Estimated by a model fitted to DFT

compound; functional; remark; work of separation [J m⁻²]
hexagonal YSi₂(101̄1) on ThP(100); ML-estimated r2SCAN+rVV10; -; 1.22
R-3m Bi(01-12) on Pnma IrGe(101); ML-estimated r2SCAN+rVV10; -; 1.72
Ni₃Si(111) on VNi₃(001); ML-estimated r2SCAN+rVV10; -; 4.93
Nb₄N₅(001) on BaSe(100); ML-estimated r2SCAN+rVV10; this method failed a lab check: work of separation; 1.03
C2/c Nb2O5(100) on R-3c Cr2O3(01-12); ML-estimated r2SCAN+rVV10; -; 2.71
WB(001) on Ta₂Te₃(201̄); ML-estimated r2SCAN+rVV10; -; 0.94
V₂C(110) (ζ-Fe2N type) with a RuAl(110) overlayer; ML-estimated r2SCAN+rVV10; this method has passed no lab check, and failed one on pairs that react; 4.38
Pt(111) on MgO(001) (rock salt structure); ML-estimated r2SCAN+rVV10; this method failed a lab check: a work of adhesion's change between two substrates; 1.07
KNbO₃(100) on NaBr(110); ML-estimated r2SCAN+rVV10; -; 0.32
Co₂FeAl(111) on ScVO₄(101); ML-estimated r2SCAN+rVV10; this method failed a lab check: work of separation; 1.58
ScRh₃(111) on Fe(100); ML-estimated r2SCAN+rVV10; -; 4
C(110) (diamond structure) with a Pb(111) overlayer; ML-estimated r2SCAN+rVV10; this method failed its lab check; 2.14
Pnma FeB(110) on Cmcm ZrSi(111); ML-estimated r2SCAN+rVV10; -; 3.12
P4/mbm Mo3B2(110) on Fm-3m Rh(110); ML-estimated r2SCAN+rVV10; -; 5.68
GdNbO₄(010) on PbTi₃O₇(100); ML-estimated r2SCAN+rVV10; -; 0.41
YPt₃(111) on GaSe(0001) (P6₃/mmc); ML-estimated r2SCAN+rVV10; this method failed a lab check: work of separation; 0.78
GaGeTe(0001) on Pr₂O₂Te(101); ML-estimated r2SCAN+rVV10; -; 0.32
trigonal SiO₂(011̄1) on CsAu(110); ML-estimated r2SCAN+rVV10; -; 1.1
Ba(110) on Mo-ended SrMoO3(001) (cubic perovskite structure); ML-estimated r2SCAN+rVV10; this method has passed no lab check, and failed one on pairs that react; 1.9
Co₂FeSi(111) on HfTe₂(0001); ML-estimated r2SCAN+rVV10; -; 1.75
Rh(100) on NbGe₂(0001); ML-estimated r2SCAN+rVV10; -; 4.73
Zn(101̄0) on Nb₄N₅(100); ML-estimated r2SCAN+rVV10; -; 1.57
Al₂O₃(100) (β-gallia structure) with a Pd(001) overlayer; ML-estimated r2SCAN+rVV10; this method failed a lab check: a work of adhesion's change between two substrates; 0.82
Cu₃Au(111) on YMg(110); ML-estimated r2SCAN+rVV10; -; 2.78